Estimated by a model fitted to DFT

| formula | space group | case | theory | remark | result |
|---|---|---|---|---|---|
| α-quartz SiO2 | - | F_i-N_i pair | surrogate HSE06 | shallow levels aren't counted | (0/-1) level measured from the valence band maximum 4.68 eV |
| monoclinic HfO2 | - | first-neighbour pair formed by a single Lu atom replacing Hf and an interstitial Na atom | ML-predicted HSE06 | shallow levels aren't counted | transition level above valence band (+1/0) 0.29 eV |
| baddeleyite (ZrO2) | - | complex of K at a site normally held by Zr and Hf at a site normally held by Zr at nearest-neighbour separation | ML-HSE06 | shallow levels aren't counted | (+1/-1) level measured from the valence band maximum 1.03 eV |
| 4H-SiC | P63mc | Ga at a site normally held by C next to the B_Si substitutional defect | ML-estimated HSE06 | shallow levels aren't counted | energy of the +1/0 transition above the valence band top 0.71 eV |
| h-BN | P63/mmc | P_B substitutional defect as a nearest neighbour of N on the B sublattice | ML-estimated HSE06 | shallow levels aren't counted | ε(-1/-2) above the valence band maximum 5.22 eV |
| MgO | Fm-3m | interstitial Fe atom as a nearest neighbour of the Nb-on-Mg substitution | estimated HSE06 | shallow levels aren't counted | ε(+2/+1) referenced to the valence band edge 4.18 eV |
| diamond (C) | - | complex of one Ni atom in an interstitial position and a single C interstitial at nearest-neighbour separation | estimated HSE06 | shallow levels aren't counted | position of the 0/-1 level above the VBM 3.75 eV |
| θ-Al2O3 | - | V_O defect immediately neighbouring Br substituting for O | ML-estimated HSE06 | shallow levels aren't counted | transition level above valence band (+3/+1) 2.86 eV |
| wurtzite GaN | - | single N interstitial paired with the Be_Ga substitutional defect at nearest-neighbour distance | ML-HSE06 | shallow levels aren't counted | +2/+1 charge-state transition energy above the VBM 0.87 eV |
| Hf0.5Zr0.5O2 in hafnia's polar orthorhombic form, with Hf and Zr in alternate (001) planes | - | Zn_Zr substitution beside a Ca atom occupying a Hf site | estimated HSE06 | shallow levels aren't counted | transition level for 0/-1 relative to the VBM 1.13 eV |
| wurtzite AlN | - | P-on-N substitution paired with one Be atom in place of a host Al atom at nearest-neighbour distance | surrogate HSE06 | shallow levels aren't counted | position of the +3/+2 level above the VBM 0.72 eV |
| bulk 2H-WS2 | - | As at a W site paired with Hf at a W site | ML-HSE06 | shallow levels aren't counted | transition level for -1/-2 relative to the VBM 0.7 eV |